Estimates for ideal, clean interfaces

| Compound | Functional | Remark | Result |
|---|---|---|---|
| R-3m Cs2O(0001) on Fm-3m KI(100) | ML-r²SCAN+rVV10 | - | work of separation per unit area 0.18 J m⁻² |
| P21/m TaS3(10-2) on R-3m SrNiF6(11-20) | ML-r²SCAN+rVV10 | this method failed a lab check: work of separation | work of separation per unit area 0.48 J m⁻² |
| copper (111) on top of strontium hafnate (001) (orthorhombic perovskite type) | ML-r²SCAN+rVV10 | this method failed a lab check: a work of adhesion's change between two substrates | interface separation energy 1.15 J m⁻² |
| dysprosium oxide (110) on top of scandium tantalate (110) | ML-r²SCAN+rVV10 | - | work of separation per unit area 2.74 J m⁻² |
| vanadium (110) on top of tantalum disilicide (0001) (C40 type) | ML-r²SCAN+rVV10 | this method has passed no lab check, and failed one on pairs that react | interface separation energy 5.54 J m⁻² |
| Mo3B2 (201) on top of Co2MnSn (110) | ML-r²SCAN+rVV10 | - | work of separation per unit area 4.37 J m⁻² |
| NdZn (100) on top of β-W (111) | ML-r²SCAN+rVV10 | - | work of separation per unit area 3.93 J m⁻² |
| platinum silicide (011) on top of SrGa2Te4 (110) | ML-r²SCAN+rVV10 | this method failed a lab check: work of separation | work of separation per unit area 1.24 J m⁻² |
| I41md TaP(101) on P63/mmc Ti2GaN(10-10) | ML-r²SCAN+rVV10 | - | work of separation per unit area 2 J m⁻² |
| titanium (0001) on top of Ca-terminated calcium stannate (010) (orthorhombic perovskite type) | ML-r²SCAN+rVV10 | this method failed a lab check: a work of adhesion's change between two substrates | interface separation energy 2.09 J m⁻² |
| cobalt(II) fluoride (100) on top of potassium lutetium sulfide (10-11) | ML-r²SCAN+rVV10 | - | work of separation per unit area 0.9 J m⁻² |
| platinum digermanide (110) on top of rubidium telluride (110) | ML-r²SCAN+rVV10 | this method failed a lab check: work of separation | work of separation per unit area 0.68 J m⁻² |
| Fm-3m Au(111) on P6/mmm YCu5(0001) | ML-r²SCAN+rVV10 | - | work of separation per unit area 3.35 J m⁻² |
| Fm-3m Ag(100) on Ia-3 Pr2O3(100) | ML-r²SCAN+rVV10 | this method failed a lab check: work of separation | work of separation per unit area 0.91 J m⁻² |
| titanium aluminide (001) on top of strontium tungstate (101) | ML-r²SCAN+rVV10 | this method failed a lab check: work of separation | work of separation per unit area 1.39 J m⁻² |
| Ti3Ge (101) on top of SrCu2O2 (100) | ML-r²SCAN+rVV10 | this method failed a lab check: work of separation | work of separation per unit area 2.62 J m⁻² |
| YMg (100) on top of zirconium monosulfide (001) | ML-r²SCAN+rVV10 | - | work of separation per unit area 1.54 J m⁻² |
| Pm-3m FeNi3(111) on P63/mcm Zr5Al3C(0001) | ML-r²SCAN+rVV10 | - | work of separation per unit area 3.82 J m⁻² |
| TmIn3 (100) on top of Nb5Se4 (100) | ML-r²SCAN+rVV10 | - | work of separation per unit area 0.93 J m⁻² |
| β-W (110) on top of gallium antimonide (110) | ML-r²SCAN+rVV10 | this method failed a lab check: work of separation | work of separation per unit area 2.63 J m⁻² |
| CuAu (101) on top of tantalum hemicarbide (01−12) (anti-CdI2 type) | ML-r²SCAN+rVV10 | this method has passed no lab check, and failed one on pairs that react | interface separation energy 3.34 J m⁻² |
| NdMg2 (110) on top of RbDyO2 (0001) | ML-r²SCAN+rVV10 | this method failed a lab check: work of separation | work of separation per unit area 0.29 J m⁻² |
| ZrRh3 (100) on top of nickel germanide (001) | ML-r²SCAN+rVV10 | - | work of separation per unit area 3.88 J m⁻² |
| NbRh3 (100) on top of holmium monosulfide (100) | ML-r²SCAN+rVV10 | - | work of separation per unit area 3.07 J m⁻² |